These notes report only estimates from a machine-learned model of what the named methods would give, not calculations or measurements. Some random noise has been added.

The ML-estimated HSE06 number for the total complex binding energy (summed formation energies of the neutral constituents minus that of the neutral cluster) of a complex of one vacancy and one Bi and two Al on adjoining lattice sites in germanium is 3.1 eV.
The ML-estimated r2SCAN+rVV10 result for the work of separation (relaxed, with the impurity staying on whichever surface gives the lower energy) of rutile-type SnO2(110) coated with Au(111), with F at an areal density of 9.3 nm^-2 at the boundary (remark: this method failed a lab check: a work of adhesion's change between two substrates) is about 1.9 J/m2.
For a system consisting of the nearest-neighbour pair of Cl on the Se sublattice and an adsorbed Ta atom in monolayer MoSe2, the ML-estimated HSE06 binding energy (separated minus paired, all defects neutral) is about 2.16 eV.
Question: For an interface holding Cr at an areal density of 7.4 nm^-2 between Ir(111) and Ti-ended Ti5Si3(10-11) (Mn5Si3 structure) (remark: this method has passed no lab check, and failed one on pairs that react), what is the work of separation (relaxed separated slabs minus the joined interface, per unit area, with the impurity on its preferred side) in ML-estimated r2SCAN+rVV10? Answer: about 4.9 J/m².
Going by ML-estimated r2SCAN+rVV10, the work of adhesion (energy per area to part the interface into relaxed surfaces, leaving the impurity where the energy is lower) for Ir(111) on rock salt-type TaN(001) with B at a dose of 2.1e14 cm^-2 between them (remark: this method has passed no lab check, and failed one on pairs that react) should be 4.1 J/m2.
For one Nb atom in an interstitial position at the boundary between Si(001) and a film of Mo2B (relaxed from COD 1511240) (remark: an idealized interface), the segregation energy (dopant energy at the best interface site minus that inside the semiconductor) expected from ML-estimated r2SCAN is -2.2 eV.
Turning to the Ta_i defect next to one Mn atom in place of a host Ce atom in CeO2 (Fm-3m), the ML-estimated HSE06 binding energy (energy released when two neutral defects form a neutral pair) amounts to 4.1 eV.
